Surrogate-model predictions for possibly hypothetical materials (not first-principles results)

When amorphous Si7Sb4Se4Te85 is calculated with ML-HSE06 (remark: a learned potential made the glass), the predicted Eg excluding tail states is 1.23 eV.
When non-crystalline SiScON (30.8 at.% Si, 5 at.% Sc, 54.6 at.% O and 9.6 at.% N) is calculated with ML-r2SCAN (remark: a learned potential made the glass), the predicted band gap Eg including band-tail states is 3.58 eV.
When non-crystalline magnesium lanthanum silicon oxide (Mg0.48La0.4Si0.12O1.32) is calculated with ML-r2SCAN (remark: a learned potential made the glass), the predicted band gap Eg including band-tail states is 3.90 eV.
We ran ML-r2SCAN+D3 on non-crystalline Te-Si-As (18 at.% Si and 13 at.% As, balance Te) (remark: a learned potential made the glass) and found that its predicted Eg excluding tail states is 1.14 eV.